None of the values below was calculated or measured; each is a machine-learned estimate of what the named method would yield. Some random noise has been added.

With surrogate r2SCAN, the relaxed separation work for a film of Ru(0001) on SnO2(110) (rutile structure) with a sheet density of 7.8e14 H atoms per cm² at the interface (remark: not checked against measurements) is 0.9 J/m².
This section concerns the Bi(0001)/NiSi(210) (MnP structure) interface with N impurities at 7.9e14 cm⁻² (remark: not checked against measurements), whose relaxed separation energy per unit area in surrogate r2SCAN is 0.7 J/m2.
The surrogate r2SCAN+rVV10 value of the impurity-modified work of separation for the interface between Li(110) and ζ-Fe2N-type Mo2C(111) containing C impurities at 7.1e14 cm⁻² (remark: this method has passed no lab check, and failed one on pairs that react) is 2.48 J/m2.
Result for the Pd(111)/delafossite-type PtCoO2(11-20) interface after the addition of 12.1 atoms of F per square nanometre (remark: not checked against measurements), surrogate r2SCAN level, film-substrate work of separation (including relaxation, with the impurity remaining on the surface where it is more stable): 2.06 J/m².
For Be(0001) on rutile-type MgF2(101) with 1.2e15 Cr atoms per square centimetre trapped beneath the film (remark: not checked against measurements), surrogate r2SCAN gives the relaxed separation work (lower of the values for leaving the impurity on the film or on the substrate) as 0.55 J/m².
Modelling Cd(0001)/Al-ended aluminium diboride-type AlB2(0001) with B impurities at 7.4e14 cm⁻² between film and substrate (remark: this method has passed no lab check, and failed one on pairs that react) with surrogate r2SCAN+rVV10, one finds that the relaxed adhesion energy (work per area to split the interface, minimized over which surface keeps the impurity) is about 0.6 J/m2.
What does surrogate r2SCAN give for the film-substrate work of separation (including relaxation, with the impurity remaining on the surface where it is more stable) of TiN(001) on fluorite-type ThO2(110) with 0.25 ML of O between them (remark: not checked against measurements)? 1.0 J/m².
Density functional theory with surrogate r2SCAN puts the relaxed separation energy per unit area for Ni(001) bonded to baddeleyite-type ZrO2(-111) with H at an areal density of 11.3 nm^-2 in between (remark: not checked against measurements) at about 0.5 J/m2.
The relaxed interfacial work of separation that surrogate r2SCAN assigns to TiAl(101) on tetragonal zirconia-type HfO2(101) with 0.36 ML of F trapped beneath the film (remark: not checked against measurements) is 0.9 J/m2.
The work of separation obtained with surrogate r2SCAN+rVV10 for Ir(001) on RuO2(110) (rutile structure) with 1.0e15 Ti atoms per square centimetre between them (remark: this method has passed no lab check, and failed one on pairs that react) is 4.8 J/m².
The surrogate r2SCAN number for the relaxed film-substrate work of separation of an interface holding N impurities at 5.6e14 cm⁻² between Au(111) and Mo-ended A15-type Mo3Si(001) (remark: not checked against measurements) is 1.21 J/m2.
The surrogate r2SCAN+rVV10 prediction for the relaxed separation energy per unit area of a film of Cr(110) on fluorite-type CaF2(111) with 0.56 ML of B at the interface (remark: this method failed a lab check: a work of adhesion's change between two substrates) is about 0.5 J/m².
